Surrogate-model predictions

HfO2 [Pca21], Mg on Hf's site next to W on Hf's site | ML-estimated hybrid DFT (HSE06) (remark: shallow levels aren't counted) | trap depth E_c − E_t (1-/0) 2.66 eV
wurtzite ZnO [P63mc], C on O's site next to La on Zn's site | surrogate hybrid DFT (HSE06) (remark: shallow levels aren't counted) | trap level E_t − E_v (4+/5+) 0.11 eV
monoclinic gallium(III) oxide, Vac_{Ga}–P_{O} pair | surrogate hybrid DFT (HSE06) | binding energy E_b for (P_{O}–Vac_{Ga})× formed from P_{O}• + Vac_{Ga}′ (> 0 is attractive) 4.5 eV
sphalerite (zinc sulphide), vanadium at an interstitial site paired with a tellurium-for-sulfur substitution | ML-estimated hybrid DFT (HSE06) | binding energy E_b for neutral defects (> 0 is attractive) 0.33 eV
tetragonal zirconium dioxide, K_{i} diffusion, q=+1 | estimated hybrid DFT (HSE06) | migration barrier 1.52 eV
alpha-quartz germania [P3121, No. 152], Mn_{i}–N_{O} pair | ML-hybrid DFT (HSE06) | binding energy E_b for (N_{O}–Mn_{i})•• formed from N_{O}× + Mn_{i}•• (> 0 is attractive) 0.92 eV
rutile tin dioxide, Nb_{Sn}–Ca_{Sn} pair | surrogate hybrid DFT (HSE06) | binding energy E_b for (Ca_{Sn}–Nb_{Sn})× formed from Ca_{Sn}′ + Nb_{Sn}• (> 0 is attractive) 1.06 eV
ZnSe (zinc selenide), Ga_{Se}–Be_{Zn} pair | ML-predicted hybrid DFT (HSE06) (remark: shallow levels aren't counted) | trap level E_t − E_v (1+/3+) 0.21 eV
Si (silicon), O_{i}–K_{Si} pair | ML-hybrid DFT (HSE06) | binding energy E_b for Fermi energy at mid-gap (> 0 is attractive) 1.15 eV
GaN (gallium nitride), W_{Ga}–Li_{Ga} pair | ML-estimated hybrid DFT (HSE06) | binding energy E_b for Fermi energy at mid-gap (> 0 is attractive) 2.67 eV
hafnon (hafnium silicate), H_{i}–Be_{Si} pair | ML-predicted hybrid DFT (HSE06) | binding energy E_b for Fermi energy at mid-gap (> 0 is attractive) 1.97 eV
diamond-cubic Ge [Fd-3m], P on Ge's site next to interstitial Cr | ML-predicted hybrid DFT (HSE06) (remark: shallow levels aren't counted) | trap level E_t − E_v (1+/2+) 0.26 eV